Machine-learning estimates, not calculations

According to ML-estimated HSE, N on Si's site next to Zn on C's site in 3C-SiC (F-43m) (remark: shallow levels aren't counted) has a transition level above valence band (0/-1) of 1.17 eV. According to ML-HSE, W migration by the vacancy mechanism in Y2O3 (Ia-3) (bixbyite, on Y's site, paired with a vacancy of Y, charge 0) has a migration barrier of 3.27 eV. According to ML-HSE, the lithium-tin pair (Li_Al–Sn_Al) in wurtzite AlN (P63mc, hexagonal) (remark: shallow levels aren't counted) has a transition level above valence band (0/-1) of 1.34 eV. At the ML-estimated HSE level, the calcium-selenium pair (Ca_Ga–Se_N) in hexagonal GaN shows a binding energy (positive if they attract) (between neutral defects) of 3.11 eV. According to estimated HSE, the germanium-lithium pair (Ge_Ga–Li_Ga) in zinc-blende GaAs has a binding energy (positive if they attract) (Ge_Ga(+1) + Li_Ga(-1) → Ge_Ga–Li_Ga(0)) of 0.38 eV. According to surrogate HSE, the iron-lutetium pair (Fe_Al–Lu_Al) in corundum (Al2O3) has a binding energy (positive if they attract) (Fe_Al(-2) + Lu_Al(0) → Fe_Al–Lu_Al(-2)) of 0.46 eV. According to ML-predicted r²SCAN, vacancy-mediated tin diffusion on the silicon sublattice in diamond-cubic Si (charge state +1) has a migration barrier of 1.54 eV. According to ML-estimated HSE, the sodium-oxygen pair (Na_i–O_i) in baddeleyite-type HfO2 has a binding energy (positive if they attract) (between neutral defects) of 3.27 eV. At the surrogate HSE level, vacancy-mediated fluorine diffusion on the oxygen sublattice in wurtzite BeO (charge state +1) shows a migration barrier of 4.83 eV. At the surrogate HSE level, the calcium-nitrogen pair (Ca_Zn–N_i) in indium gallium zinc oxide InGaZnO4 (P2/m, monoclinic) (atomically ordered alloy) (remark: shallow levels aren't counted) shows a transition level above valence band (+2/+1) of 1.03 eV. According to ML-HSE, the tungsten-potassium pair (W_Zr–K_i) in monoclinic ZrO2 (P21/c, monoclinic) has a binding energy (positive if they attract) (W_Zr(0) + K_i(+1) → W_Zr–K_i(+1)) of 0.19 eV. At the estimated HSE level, the calcium-hafnium pair (Ca_Sc–Hf_Sc) in cubic Sc2O3 (Ia-3, cubic) (remark: shallow levels aren't counted) shows a transition level above valence band (+1/0) of 0.41 eV. At the ML-estimated HSE level, the zinc-oxygen pair (Zn_Si–O_i) in β-Si3N4 shows a binding energy (positive if they attract) (Zn_Si(0) + O_i(0) → Zn_Si–O_i(0)) of 0.91 eV.